Within ML-r2SCAN+rVV10 with HSE06 band edges, CuAu(101) on ZnAl₂O₄(001) is found to have a Schottky barrier to the conduction band of 2.8 eV.
Within ML-r2SCAN+rVV10, the (011) surface of (NO)(AsF6) (P1) is found to have a surface formation energy of 0.2 J m-2.
Within ML-r2SCAN, PtBi on CdS(0001̄) is found to have an interfacial energy of 0.5 J m-2.
Within ML-r2SCAN+rVV10 with HSE06 band edges, the Na₃AgO₂(112) [Ibam]/La₂O₂S(0001) [P3̄m1] interface is found to have a valence band offset (Na₃AgO₂ relative to La₂O₂S) of 1.0 eV.
Within ML-r2SCAN, C₁₃H₁₆O₄S₂ (P2₁, monoclinic) is found to have an estimated bandgap energy of 3.8 eV.
Ti₂Pd on InAs(001) was studied in ML-r2SCAN with HSE06 band edges (remark: this method failed a lab check), where its Schottky barrier to the conduction band equals -0.5 eV.
Within ML-r2SCAN, amorphous SiO2/HfO2 with an oxide layer of 75% La and 25% Hg (remark: a learned potential made the glass; this method failed a lab check; the HfO2 is largely crystalline) is found to have a gate threshold voltage shift of -0.78 V.
KInAs₄ (Fdd2, orthorhombic) was studied in ML-r2SCAN, where its effective mass of electrons equals 0.3 m_0.
Fm-3m NbC(100) on Pnma NiSi(001), fit 2 was studied in ML-r2SCAN+rVV10 (remark: this method failed a lab check), where its work of separation equals 2.2 J m-2.
P42/mnm RuO2(110) on I-43d Th3P4(110) was studied in ML-r2SCAN+rVV10 with HSE06 band edges (remark: this method failed a lab check), where its Schottky barrier to the conduction band equals 0.2 eV.
Within ML-r2SCAN, the (001) surface plane of Ba₂CrO₅ (Pnma, orthorhombic) is found to have a surface formation energy of 0.4 J m-2.
The (213̄0) surface plane of Li₃Mg₆In₃Se₁₀ (P6₃/m, hexagonal) was studied in an ML model of the study of adsorption in HSE06 (starting from r2SCAN+rVV10's structures), where its E_ads(S) from HSE06 equals -0.4 eV.
Cd3Ru2O9 (P-1) was studied in ML-HSE06, where its estimated bandgap energy equals 1.7 eV.
Within ML-r2SCAN, the (001) surface plane of ZnAg₂Au (C2/m, monoclinic) is found to have a surface formation energy of 0.9 J m-2.
amorphous As49S51 was studied in ML-r2SCAN with HSE06's shift (remark: a learned potential made the glass; this method failed a lab check), where its estimated optical band gap (Tauc) equals 1.8 eV.
Fe8B (I4/mmm) was studied in ML-PBEsol, where its bulk resistivity at room temperature equals 22 μΩ·cm.
Within ML-r2SCAN+D3, a-Te₀.₄₇Sb₀.₂₇Si₀.₂₆ (remark: a learned potential made the glass) is found to have a formation energy of 0.1 eV per atom.
Within ML-HSE06, Mn(OH₂)₂Cl₂ (C2/m, monoclinic) is found to have an estimated bandgap energy of 5.3 eV.
SiGe(110) [F4̄3m] with a TiAl(101) [P4/mmm] overlayer was studied in ML-r2SCAN+rVV10 with HSE06 band edges (remark: this method failed a lab check), where its Schottky barrier to the conduction band equals 0.6 eV.
SrCa2PrP7 (P2/c) was studied in ML-r2SCAN, where its clamped-ion permittivity ε∞ computed with the r2SCAN functional equals 10.
Within ML-r2SCAN+rVV10, amorphous Hf55Al17Nb15S13 oxynitride with 30% N (remark: a learned potential made the glass) is found to have a mass per unit volume of 7.3 g/cm^3.
The (001) surface plane of CsPuSnTe₃ (Cm, monoclinic) (from the bulk band edges) was studied in ML-r2SCAN+rVV10, where its E_vac − E_VBM equals 3.0 eV.
the β-AlₓIn₁₋ₓGaO₃ (x = 0.75)/β-(AlₓGa₁₋ₓ)₂O₃ (x = 0.375) heterojunction, coherently strained to (001)-oriented β-Al₀.₅Ga₁.₅O₃ was studied in an ML model of a dielectric-dependent hybrid with spin–orbit coupling (remark: this method failed a lab check), where its valence band offset (β-Al₀.₇₅In₀.₂₅GaO₃ relative to β-Al₀.₇₅Ga₁.₂₅O₃) equals 0.1 eV.
Within ML-r2SCAN+rVV10, Cs2MoSe4 (Pnma) is found to have an effective mass (holes) of 1.5 m_0.